ML-r2SCAN+rVV10 predicts that an isolated Ca impurity in palladium (Pd) in R$\bar{3}$m has a solution energy relative to the elemental solute of -1.89 eV.
ML-r2SCAN meta-GGA gives amorphous Al76C9O15 at 2.517 g/cm³ (remark: a learned potential made the glass) a static relative permittivity ε$_r$ of 15.2.
ML-r2SCAN meta-GGA gives LaC$_7$ in C2/m a modulus of rigidity of 88 GPa.
ML-r2SCAN+U predicts that MnSn$_2$Ba$_3$O$_9$ in P$\bar{3}$m1 has a modulus of rigidity of 105 GPa.
ML-HSE06 + SOC predicts that the junction between Al$_{0.75}$Ga$_{0.25}$As$_{0.1875}$P$_{0.5625}$Sb$_{0.25}$ and Ge, coherently strained to (001)-oriented Si (remark: this method failed a lab check) has a hole barrier from Al$_{0.75}$Ga$_{0.25}$As$_{0.1875}$P$_{0.5625}$Sb$_{0.25}$ into Ge of -0.84 eV.
an ML model of a learned potential gives amorphous As28Ga14Se58 a density of 4.43 g cm⁻³.
ML-r2SCAN+rVV10 predicts that glassy zinc lutetium oxide (Zn$_{0.51}$Lu$_{0.49}$O$_{1.245}$) (remark: a learned potential made the glass) has an energy of formation from the elements of -2.68 eV/atom.
ML-HSE06 hybrid DFT gives Ca on La's site in Ca2LaAg5S6 in C2/m (remark: further charges may be stable) an E(-1/0) - E$_{VBM}$ of 0.01 eV.
ML-r2SCAN meta-GGA gives the Zn_Te–Te_Zn double antisite in WZn$_4$N$_4$Te in I$\bar{4}$ (charge: 0) a swap energy ΔE$_{swap}$ for two nearby atoms of 4.64 eV.
ML-HSE06 hybrid DFT predicts that TlCsH in R$\bar{3}$m has a predicted band gap of 0.43 eV.
ML-r2SCAN meta-GGA predicts that glassy Ga-Ge-As-Sn (28 at.% Ge, 25 at.% As and 7 at.% Sn, balance Ga) (remark: a learned potential made the glass) has a static relative permittivity ε$_r$ of 21.3.
ML-r2SCAN+rVV10 with HSE06 band edges predicts that KCuO$_2$(110) (Cmcm) on top of SnS$_2$(0001) (P$\bar{3}$m1) has a hole barrier from KCuO$_2$ into SnS$_2$ of 0.94 eV.
ML-r2SCAN meta-GGA predicts that an isolated Al impurity in titanium (Ti) in I$\bar{4}$3m has a solution energy relative to the elemental solute of -0.98 eV.
ML-r2SCAN meta-GGA gives Zn$_2$CuCa$_8$ in Cm a formation energy per atom of -0.05 eV/atom.
ML-r2SCAN+rVV10 with HSE06 band edges predicts that YAlO$_3$(010) (orthorhombic perovskite type) with a K(110) overlayer has an E$_c$ − E$_F$ at the interface of 3.01 eV.
ML-r2SCAN+rVV10 with HSE06 band edges gives La$_2$SiO$_5$($\bar{1}$01) (X1 oxyorthosilicate type) with an Ag(111) overlayer an E$_c$ − E$_F$ at the interface of 2.97 eV.